{"compound": "Ba2GeSiN4", "space_group": "I-4, No. 82", "system": "V_N", "method": "ML-r2SCAN with HSE06 band edges", "remark": "further charges may be stable", "acceptor level (0/-) above Ev [eV]": 2.9}
{"compound": "SiTe2", "space_group": "P21/c, No. 14", "system": "Sc_Si", "method": "ML-HSE06", "remark": "further charges may be stable", "acceptor level (0/-) above Ev [eV]": 0.4}
{"compound": "Ba3Te2O9", "space_group": "R-3c, No. 167", "system": "Ta_Te", "method": "ML-r2SCAN with HSE06 band edges", "remark": "further charges may be stable", "acceptor level (0/-) above Ev [eV]": 1.3}
{"compound": "CaMg2As2", "space_group": "P-3m1, No. 164", "system": "Li_Mg", "method": "ML-HSE06", "remark": "further charges may be stable", "acceptor level (0/-) above Ev [eV]": 0.0}